Crystal	Theory	Remark	n-type Schottky barrier [eV]
CsCl-type TbZn(100)/orthorhombic Sr$_3$Sn$_2$O$_7$(100)	ML-r²SCAN+rVV10 with HSE06 band edges	this method failed a lab check; 4f levels left out	-0.3
hexagonal WC(10$\bar{1}$0)/cubic Rb$_2$SnCl$_6$(111)	ML-r²SCAN+rVV10 with HSE06 band edges	this method failed a lab check	1.4
pyrite-type PdSb$_2$(100)/cubic SrTiO$_3$(110)	ML-r²SCAN+rVV10 with HSE06 band edges	this method failed a lab check	0.4
cubic YB$_6$(110)/double perovskite Ca$_3$WO$_6$(001), fit 2	ML-r²SCAN+rVV10 with HSE06 band edges	this method failed a lab check	0.7
Cmcm HfSi2(010) on P-4m2 AlInP2(001) [zincblende (100)]	ML-r²SCAN+rVV10 with HSE06 band edges	this method failed a lab check	1.0
Pnnm CrB4(101) on P-4m2 AlGaAs2(112) [zincblende (110)], fit 4	ML-r²SCAN+rVV10 with HSE06 band edges	this method failed a lab check	0.7
Fm-3m LaBi(100) on Fm-3m Rb2Te(111), fit 2	ML-r²SCAN+rVV10 with HSE06 band edges	this method failed a lab check	0.9
cubic CoSi(110)/orthorhombic AlO$_2$H(100), fit 2	ML-r²SCAN+rVV10 with HSE06 band edges	this method failed a lab check	3.7
Fm-3m TaC(100) on Fm-3m RbF(100)	ML-r²SCAN+rVV10 with HSE06 band edges	this method failed a lab check	1.3
D03 LaMg$_3$(100)/tetragonal NiSi$_3$P$_4$(100)	ML-r²SCAN+rVV10 with HSE06 band edges	this method failed a lab check	0.5
C2/m TaSb2(10-1) on P21/c Ca3WO6(010)	ML-r²SCAN+rVV10 with HSE06 band edges	this method failed a lab check	0.7
cubic LaTe(100)/tetragonal HfO$_2$(100)	ML-r²SCAN+rVV10 with HSE06 band edges	this method failed a lab check	1.2
Fm-3m Al(100) on P42/mnm MgSb2O6(101)	ML-r²SCAN+rVV10 with HSE06 band edges	this method failed a lab check	-0.2
orthorhombic ZrSi(010)/rhombohedral KBrO$_3$(11$\bar{2}$0)	ML-r²SCAN+rVV10 with HSE06 band edges	this method failed a lab check	1.8
monoclinic HfTe$_3$(001)/orthorhombic GeS(100)	ML-r²SCAN+rVV10 with HSE06 band edges	this method failed a lab check	1.5
hexagonal PtSb(10$\bar{1}$0)/orthorhombic SrHfO$_3$(001)	ML-r²SCAN+rVV10 with HSE06 band edges	this method failed a lab check	2.3
cubic YMg(111)/cubic SrN$_2$O$_6$(111)	ML-r²SCAN+rVV10 with HSE06 band edges	this method failed a lab check	0.7
fcc Al(100)/orthorhombic InGaN$_2$(010) [wurtzite (10-10)]	ML-r²SCAN+rVV10 with HSE06 band edges	this method failed a lab check	-0.2
C2/m Ni3Sn4(100) on I-42d AgGaS2(110)	ML-r²SCAN+rVV10 with HSE06 band edges	this method failed a lab check	1.0
Pm-3m VRh3(110) on F-43m GaAs(110)	ML-r²SCAN+rVV10 with HSE06 band edges	this method failed a lab check	0.8
P-3m1 TiTe2(0001) on Pnma Mg2SiO4(100), fit 2	ML-r²SCAN+rVV10 with HSE06 band edges	this method failed a lab check	5.1
C15 YPt$_2$(110)/rhombohedral La$_4$Ti$_3$O$_{12}$(01$\bar{1}$2)	ML-r²SCAN+rVV10 with HSE06 band edges	this method failed a lab check	0.9
hexagonal NiAs(10$\bar{1}$0)/zircon-type ZrSiO$_4$(100)	ML-r²SCAN+rVV10 with HSE06 band edges	this method failed a lab check	2.4
monoclinic NbSb$_2$(10$\bar{1}$)/orthorhombic Na$_2$PtO$_2$(011)	ML-r²SCAN+rVV10 with HSE06 band edges	this method failed a lab check	2.5